# Predictions of a model fitted to DFT

Q: What does ML-r²SCAN+rVV10 give for the Ni(100)/ML HfSe2 contact?
A: The W_ad (unrelaxed) is 1.3 J/m^2.

Task: estimate the ML-r²SCAN+rVV10 result for the RhTe2/ML PtS2 contact.
Answer: W_ad (unrelaxed) 0.3 J/m^2

Task: estimate the ML-r²SCAN+rVV10 result for the graphite/ML α-In2Se3 (octahedral In down) contact.
Answer: W_ad (unrelaxed) 0.3 J/m^2

Q: What does ML-r²SCAN+rVV10 give for the Pt(111)/ML PtTe2 contact?
A: The W_ad (unrelaxed) is 1.8 J/m^2.